## (20$\bar{2}$1) hexagonal LaAg$_{5}$ surface (P6/mmm, No. 191)
ML-r²SCAN results
work function Φ: 3.5 eV

## (110) tetragonal ordered Sn$_{0.5}$Ge$_{0.25}$Si$_{0.25}$ surface (P4/nmm, No. 129)
ML-r²SCAN results
work function Φ: 4.5 eV